Machine-learning estimates, not calculations

Bi₂Te₂Se(0001) covered by Fe₂B(001) by ML-estimated r2SCAN+rVV10 (remark: this method failed a lab check: work of separation) => interface separation energy 1.68 J/m2
AuZn(110) covered by Mg(0001) by ML-estimated r2SCAN+rVV10 => interface separation energy 2.02 J/m2
LaSe(100) covered by CaAg(001) by ML-estimated r2SCAN+rVV10 => interface separation energy 0.95 J/m2
P213 PdGa(100) on P63mc AlN(10-10) by ML-estimated r2SCAN+rVV10 (remark: this method failed a lab check: work of separation) => interface separation energy 2.13 J/m2
CaH₂(011) covered by ZnSb(001) by ML-estimated r2SCAN+rVV10 => interface separation energy 1.13 J/m2
monoclinic MoO₂(100) covered by ThTe(111) by ML-estimated r2SCAN+rVV10 => interface separation energy 2.78 J/m2
Nb₂O₅(100) covered by MnPt(101) by ML-estimated r2SCAN+rVV10 (remark: this method failed a lab check: work of separation) => interface separation energy 1.4 J/m2
Pt₂Ge₃(100) covered by Tl(10-11) by ML-estimated r2SCAN+rVV10 => interface separation energy 1.79 J/m2